formula, space group, case, method, remark, result
TiZn2 on an InGaAs2(001) substrate, -, -, ML-DFT (r2SCAN), -, specific interfacial energy 0.41 J m-2
LiAgZrSe3, P21/m, -, ML-DFT (r2SCAN), -, predicted band gap Eg 0.73 eV
glassy Se71S18Ge7Al4, -, -, ML-r²SCAN+rVV10, a learned potential made the glass, ρ 3.78 g/cm^3
CaSnF6, "P-1, no. 2", -, ML-r²SCAN+U, -, predicted band gap Eg 6.21 eV
HoMg3Co6Pd3Au, "C2/m, no. 12", -, ML-DFT (r2SCAN), -, rigidity modulus 50 GPa
MgCd2ZnSe4, "I-4, no. 82", point defect Na_Cd, "an ML model of the study of a defect (r²SCAN+rVV10, against HSE06's band edges, with one trapped carrier's self-interaction removed)", further charges may be stable, defect formation enthalpy at mid-gap EF under the growth conditions most favourable to the defect 0.61 eV
TiTa2NbC4, "P2/m, no. 10", -, ML-DFT (r2SCAN), -, ΔEf -0.79 eV per atom
CsRbNpS3, "P1, no. 1", -, ML-r²SCAN+rVV10, -, electron effective mass m* 9.0 m0
amorphous Ta46Ge46Mo8 oxide, -, -, ML-r²SCAN+rVV10, a learned potential made the glass, ρ 5.64 g/cm^3
Pt4Sb2Hf3, "I4/mmm, no. 139", -, ML-DFT (r2SCAN), -, predicted band gap Eg 0.00 eV
Rh7Sn(331) surface, "Fm-3m, no. 225", -, ML-DFT (r2SCAN), -, work function 4.63 eV
CaTiO3 (calcium titanium oxide), "Pnma, no. 62", -, ML-r²SCANh, -, electronic part of the relative permittivity (εel) 5.19